Properties predicted by machine learning for possibly hypothetical materials (not first-principles results).

Calculations on Pd5B2(100) on a BeO(0001)A substrate with ML-r2SCAN+rVV10 with HSE06 band edges (remark: this method failed a lab check) yield a barrier height ΦBp of 4.23 eV.
With ML-r2SCAN+rVV10 with HSE06 band edges, we obtain for Pd3Sn(111) on a 6H SiC(10-10) substrate (remark: this method failed a lab check) a barrier height ΦBp of 1.31 eV.